Neither calculated nor measured, every value below is a machine-learned model's estimate of what the named method would find. Some random noise has been added.

What does ML-estimated HSE give for the binding energy of the complex (neutral pair from neutral constituents, positive if bound) of Te on N's site next to interstitial Ti in beta-Si3N4 (P63/m)? about -0.1 eV.
If you need the binding energy (positive if they attract) (between neutral defects) for the Li<sub>Mo</sub>-Al<sub>i</sub> associate in molybdenite (MoS<sub>2</sub>) (P6<sub>3</sub>/mmc, no. 194), ML-estimated HSE gives about 2.9 eV.
Estimated binding energy for neutral defects (> 0 is attractive) for a defect pair of substitutional Ti on the Si site and Cr in an interstitial position (Ti(Si)–Cr(i)) in 3C-silicon carbide (F-43m, #216) (ML-estimated HSE): 1.27 eV.
With exchange and correlation described by ML-estimated HSE, the association energy (neutral pair from neutral constituents, positive if bound) for Pd on Zn's site next to interstitial Na in wurtzite ZnO (P63mc) is about 2.0 eV.
What does ML-estimated HSE give for the binding energy of the complex (positive means attraction) for neutral defects of a pair made of Ta at an interstitial site and Na at an interstitial site in corundum (alumina)? 0.15 eV.
When interstitial Cl next to interstitial Sc in wurtzite BeO (P63mc) is treated with ML-estimated HSE, the binding energy (positive if they attract) (between neutral defects) is about 5.7 eV.
Within the ML-estimated HSE approximation, the binding energy (positive if they attract) (between neutral defects) for the Sb–Cl complex (Sb_O–Cl_i) in tetragonal germanium dioxide takes the value about 2.0 eV.
The binding energy of the complex (neutral defects, positive means attraction) that ML-estimated HSE assigns to the Pt<sub>Mg</sub>–Se<sub>O</sub> complex in MgO (No. 225) is about 1.2 eV.
